Estimated by a model fitted to DFT

formula; symmetry; system; functional; remark; result
diamond (C); -; Li_{i}–V_{C}; estimated HSE06; shallow levels aren't counted; transition level above valence band (-1/-2) 4.87 eV
beta-Si3N4; -; K_{i}–B_{Si}; ML-estimated HSE06; shallow levels aren't counted; transition level above valence band (+1/0) 0.4 eV
α-Al2O3; R-3c; Mo on Al's site next to interstitial Cu; ML-predicted HSE06; shallow levels aren't counted; transition level above valence band (-2/-3) 7.92 eV
zinc-blende GaAs; F-43m; As on Ga's site next to Be on Ga's site; ML-estimated HSE06; shallow levels aren't counted; transition level above valence band (0/-1) 1.09 eV
zinc-blende InP; F-43m; F on P's site next to Se on P's site; ML-estimated HSE06; shallow levels aren't counted; transition level above valence band (+3/+1) 0.53 eV
monoclinic HfO2; P21/c; Lu on Hf's site next to Mn on Hf's site; estimated HSE06; shallow levels aren't counted; transition level above valence band (-2/-3) 3.13 eV
AlN; -; C_{i}–Ga_{Al}; ML-estimated HSE06; shallow levels aren't counted; transition level above valence band (+4/+2) 0.68 eV
cuprite (Cu2O); -; Nb_{Cu}–C_{Cu}; surrogate HSE06; shallow levels aren't counted; transition level above valence band (+2/+1) 0.39 eV